Learned estimates of DFT results for known or invented materials (not first-principles results):

Cd6SnS8 in Fm-3m, cubic / ML-r2SCAN / hole effective mass: 0.8 m₀
Mn2SiS4 in Pnma / ML-r2SCAN and PBEsol+U / low-frequency dielectric constant: 12
C4H6NiN6O3 in P2_1/c, monoclinic / ML-HSE06 / predicted energy band gap: 4.2 eV
Sn4Te9Pd4Pt2Rh12 in Pm, monoclinic / ML-r2SCAN / bulk modulus: 137 GPa
BiOCl in C2/m, monoclinic, neutral chlorine-site vacancy (V_{Cl}), Cl-rich / ML-r2SCAN / formation enthalpy: 3.3 eV
L12 NbIr3 (110)/tetragonal MgSiAs2 (110) / ML-r2SCAN+rVV10 (remark: this method failed a lab check) / W_sep: 3.6 J m⁻²
CdSe (10-10) covered by TaNi2Ga / ML-r2SCAN with HSE06 band edges (remark: this method failed a lab check) / E_c − E_F at the interface: -0.1 eV
Ti3VSn2N2 in P3m1 / ML-r2SCAN / enthalpy of formation: -1.1 eV per atom
cubic La (100)/rhombohedral NaNO3 (10-14) / ML-r2SCAN+rVV10 (remark: this method failed a lab check) / W_sep: 4.7 J m⁻²
junction between Ga0.6875Al0.3125Sb and AlN, coherently strained to (001)-oriented InAs / ML-HSE06 with spin–orbit coupling (remark: this method failed a lab check) / E_v(Al0.3125Ga0.6875Sb) - E_v(AlN): 1.7 eV
Bi2InS4F in C2/m, monoclinic / ML-r2SCAN / effective mass of electrons: 0.4 m₀
Be2GaGeSiN5 in C2221, temperature: 300 / ML-r2SCAN / isotope-pure κ_ph at T = 300 K, averaged over directions (BTE, r2SCAN): 80 W/(m K)
amorphous As34Co43S23 / ML-r2SCAN (remark: a learned potential made the glass) / DC dielectric constant: 17
fluorite-type NiSi2 (110)/hexagonal ZnO (11-20) interface / ML-r2SCAN+rVV10 with HSE06 band edges (remark: this method failed a lab check) / E_c − E_F at the interface: -0.1 eV
NpNTe in P4/nmm, tetragonal / ML-r2SCAN / rigidity modulus: 26 GPa
a-Fe32P25Co19B24 / ML-r2SCAN (remark: a learned potential made the glass; the modulus is about 15% above a fully relaxed glass's) / elastic modulus (E): 179 GPa
Ir3Si on amorphous SiO2 / ML-r2SCAN (remark: a learned potential made the glass; this method failed a lab check) / effective work function (EWF): 4.8 eV
La3ScMnAl8Bi3 in P4/mmm, tetragonal / ML-r2SCAN / bulk modulus: 61 GPa
a-Ti61Ge11Se12Te16 / ML-r2SCAN (remark: a learned potential made the glass) / DC dielectric constant: 18
In54Os17 (010) in Immm, orthorhombic / ML-r2SCAN / γ_surf: 0.9 J m⁻²
Hf6CuSn2 in P-62m, hexagonal / ML-r2SCAN / enthalpy of formation: -0.3 eV per atom
Pnma PbBi2S4(100) on Cmc21 Cs2Se3(010) / ML-r2SCAN+rVV10 (remark: this method failed a lab check) / W_sep: 0.4 J m⁻²
InHf2Te4 in P2/m, monoclinic / ML-r2SCAN+rVV10 / rigidity modulus: 19 GPa
Ca2FeMo3O12 in C2/c, monoclinic / ML-r2SCAN+U / effective mass of electrons: 5 m₀